Estimates, from a fitted model

For each compound: ML-estimated forbidden gap [eV]; ML-estimated static dielectric constant; ML-estimated enthalpy of formation [eV/at.]; ML-estimated bulk modulus [gigapascals]; ML-estimated melting point [kelvin]
Al4SnS7: 3.38 13.6 -1.18 31.9 1300
LaZn0.96Ni0.04PO: 1.44 23.4 -2.06 85 1800
CIrPbS5: 1.75 20.5 -0.25 35.0 1000
SrHf0.79Ti0.21O3: 4.11 40.5 -3.63 157 2600
Ba0.36Sr2.64Dy2P4S16: 3.17 10.5 -1.35 37.6 1200
As2Cu3H2O9: 3.12 7.6 -1.19 59 1000
BrI4InO12: 3.71 12.5 -0.50 31.3 730
BiGaS9Tb4: 2.03 21.3 -1.74 69 1600